Estimated by a model fitted to DFT

{"formula": "beta-trisilicon tetranitride", "case": "Ge_Si–Cr_i", "xc": "surrogate DFT-HSE06", "binding energy for Ge_Si^0 + Cr_i^1- → (Ge_Si-Cr_i)^1- (> 0 is attractive) [eV]": 1.61}
{"formula": "monoclinic zirconium(IV) oxide", "case": "Nb_Zr–Cl_i", "xc": "ML-DFT-HSE06", "remark": "shallow levels aren't counted", "(2-/1-) charge transition level above the VBM [eV]": 4.57}
{"formula": "hafnium(IV) oxide", "sg": "No. 29", "case": "Al_Hf–Be_Hf", "xc": "ML-estimated DFT-HSE06", "binding energy for Al_Hf^1- + Be_Hf^2- → (Al_Hf-Be_Hf)^3- (> 0 is attractive) [eV]": 0.05}
{"formula": "bixbyite diindium trioxide", "case": "S_O–Cu_i", "xc": "ML-predicted DFT-HSE06", "remark": "shallow levels aren't counted", "(3+/4+) charge transition level above the VBM [eV]": 0.79}